Output of a DFT surrogate for materials that may not exist

Calculations on Y5MoZn4 (P4/mmm, no. 123) with ML-r2SCAN meta-GGA yield an interband ε2 at 3 eV of 13.2.

Calculations on Ca4Al2Mo5 (P63/mmc, no. 194) with ML-r2SCAN meta-GGA yield an interband ε2 at 3 eV of 13.1.

Calculations on ScMg2Ga8 (C2/m, no. 12) with ML-r2SCAN meta-GGA yield an interband ε2 at 3 eV of 15.4.

With ML-r2SCAN meta-GGA, we obtain for Sc3MoCu (Cmcm) an interband ε2 at 3 eV of 12.6.

With ML-r2SCAN meta-GGA, we obtain for SrTi2Sn9 (P4/mmm, no. 123) an interband ε2 at 3 eV of 17.8.

Calculations on VMoCoAgZnSi (P-1, no. 2) with ML-r2SCAN meta-GGA yield an interband ε2 at 3 eV of 18.8.

With ML-r2SCAN meta-GGA, we obtain for LuMo2As2 (I4/mmm) an interband ε2 at 3 eV of 16.7.

With ML-r2SCAN meta-GGA, we obtain for LaEuCuNiP2 (P-6m2, no. 187) an interband ε2 at 3 eV of 8.8.

Calculations on BaLa6Mg2Ni4Au (P3m1, no. 156) with ML-r2SCAN meta-GGA yield an interband ε2 at 3 eV of 10.3.

With ML-r2SCAN meta-GGA, we obtain for La2Ir4NiGe3 (P-4m2, no. 115) an interband ε2 at 3 eV of 13.8.

With ML-r2SCAN meta-GGA, we obtain for La2YAl3Sn6 (P42/mmc, no. 131) an interband ε2 at 3 eV of 15.2.

Calculations on TaPt13 (C2/m, no. 12) with ML-r2SCAN meta-GGA yield an interband ε2 at 3 eV of 14.9.

Calculations on O3HoB24 (P4/mmm) with ML-r2SCAN meta-GGA yield an interband ε2 at 3 eV of 3.61.

Calculations on Ba3Bi4Al2 (C2/m, no. 12) with ML-r2SCAN meta-GGA yield an interband ε2 at 3 eV of 15.1.

Calculations on PdFeZn2 (P4/mmm, no. 123) with ML-r2SCAN meta-GGA yield an interband ε2 at 3 eV of 10.6.

With ML-r2SCAN meta-GGA, we obtain for Pt2ZnAl6 (C2/m, no. 12) an interband ε2 at 3 eV of 18.1.

With ML-r2SCAN meta-GGA, we obtain for Sc2Fe3Bi2Mo (I-43m, no. 217) an interband ε2 at 3 eV of 18.1.

With ML-r2SCAN meta-GGA, we obtain for Cu7In (R-3m) an interband ε2 at 3 eV of 8.0.

Calculations on Y2HfZn6 (C2/m) with ML-r2SCAN meta-GGA yield an interband ε2 at 3 eV of 11.2.

With ML-r2SCAN meta-GGA, we obtain for MnPd3O4 (Pm-3n, no. 223) an interband ε2 at 3 eV of 8.2.

Calculations on La4Cr2GaRu (R-3m, no. 166) with ML-r2SCAN meta-GGA yield an interband ε2 at 3 eV of 15.1.

Calculations on SrRh4In2Ga (R-3m) with ML-r2SCAN meta-GGA yield an interband ε2 at 3 eV of 9.3.

Calculations on Re8RuOs (Amm2, no. 38) with ML-r2SCAN meta-GGA yield an interband ε2 at 3 eV of 31.6.

With ML-r2SCAN meta-GGA, we obtain for GeAu12Al7 (R-3) an interband ε2 at 3 eV of 10.6.

Calculations on Ta6Nb6Al3In (Pnma, no. 62) with ML-r2SCAN meta-GGA yield an interband ε2 at 3 eV of 18.9.

Calculations on Mg2Ti9InIr12 (R-3m, no. 166) with ML-r2SCAN meta-GGA yield an interband ε2 at 3 eV of 26.6.

With ML-r2SCAN meta-GGA, we obtain for BaIrTe3 (Pnma) an interband ε2 at 3 eV of 10.7.

Calculations on FeBeSi2 (I-4m2) with ML-r2SCAN meta-GGA yield an interband ε2 at 3 eV of 19.5.

With ML-r2SCAN meta-GGA, we obtain for Sr2SbAg4Al3 (P-4m2, no. 115) an interband ε2 at 3 eV of 7.31.

Calculations on Sr4Ca8InB2Pt6Au3 (Pmmm, no. 47) with ML-r2SCAN meta-GGA yield an interband ε2 at 3 eV of 6.52.

Calculations on VFeB2 (Pmc21) with ML-r2SCAN meta-GGA yield an interband ε2 at 3 eV of 15.2.

Calculations on InBi2O4Fe (P4/mmm, no. 123) with ML-r2SCAN meta-GGA yield an interband ε2 at 3 eV of 3.40.